Neural-network predictions for real and hypothetical materials (not simulated directly).

[ML-r²SCAN+rVV10] Tl (0001) deposited on InTaO4 (010): interfacial distance = 2.37 Å
[ML-r²SCAN] monoclinic Ag2HgSiS4 in P2_1, #4: κ_min = 0.497 W m-1 K-1
[ML-r²SCAN+rVV10] rhombohedral Fr4CaBr6 in R-3c, #167: splitting between the lowest and second-lowest conduction bands = 0.87 eV
[ML-r²SCAN] rhombohedral Sc3ZrNi8 in R3m, #160: ratio of bulk to shear moduli (K/G) = 2.18
[ML-r²SCAN] hexagonal Sr3Mg3Ni2Ga in P-62m, #189: R(450 nm) = 60.4 %
[ML-r²SCAN] triclinic IrTa3O9 in P-1, #2: effective LO phonon energy ħω_LO = 71.0 meV
[ML-r²SCAN] trigonal Sr6Mn2Sn36As21Ir in P3m1, #156: Drude plasma energy (maximum over directions) = 1.62 eV
[ML-r²SCAN+rVV10] tetragonal KRh48Te8 in P4mm, #99: net magnetization = 0.001 μ_B/atom
[ML-r²SCAN and r²SCAN+rVV10] trigonal Sr2Zn26CS28O2 in P-3m1, #164: ionic contribution to the dielectric constant = 4.24
[ML-r²SCAN] triclinic AgMo3S4 in P-1, #2, (100) surface: mean in-plane tensile surface stress = -0.25 N/m
[ML-r²SCAN] monoclinic Co3FeCr2 in P2_1/m, #11: absolute value of the spin polarization at EF = 14.3 %
[ML-r²SCAN] monoclinic NiAgGeF8 in Cm, #8, T/K = 300: coherence contribution to lattice thermal conductivity in percent = 14.1